Machine-learning estimates, not calculations

Q: What does estimated HSE06 give for As on O's site next to Ca on Ge's site in tetragonal GeO2 (remark: shallow levels aren't counted)?
A: The E(+5/+3) − E_VBM is 0.67 eV.

Task: estimate the estimated HSE06 result for F on C's site next to O on Si's site in 4H-SiC (P63mc) (remark: shallow levels aren't counted).
Answer: +2/+1 level relative to the VBM 1.2 eV

Q: What does ML-predicted HSE06 give for the Mg_Si-Zn_Si complex in alpha-quartz SiO2 (P3221) (remark: shallow levels aren't counted)?
A: The -1/-2 level, VBM-referenced is 3.63 eV.

Task: estimate the estimated HSE06 result for the O_N-Li_i pair in orthorhombic Si2N2O (remark: shallow levels aren't counted).
Answer: transition level for 0/-2 relative to the VBM 5.26 eV

Q: What does ML-HSE06 give for a complex of O substituting for P and the Sc_In substitutional defect at nearest-neighbour separation in zinc-blende InP (remark: shallow levels aren't counted)?
A: The transition level above valence band (+1/0) is 1.15 eV.

Task: estimate the ML-estimated HSE06 result for a complex of scandium substituting for gallium and a nitrogen interstitial in wurtzite GaN (remark: shallow levels aren't counted).
Answer: transition level above valence band (0/-1) 2.44 eV

Q: What does surrogate HSE06 give for the Sc_Zr substitutional defect paired with substitutional Be on the Zr site at nearest-neighbour distance in monoclinic ZrO2 (remark: shallow levels aren't counted)?
A: The 0/-1 ionization level above the VBM is 1.09 eV.

Task: estimate the ML-estimated HSE06 result for the Zr_Zn substitutional defect adjacent to one Al atom in place of a host Zn atom in zinc-blende ZnS (F-43m) (remark: shallow levels aren't counted).
Answer: thermodynamic +3/+1 level above the valence band 1.86 eV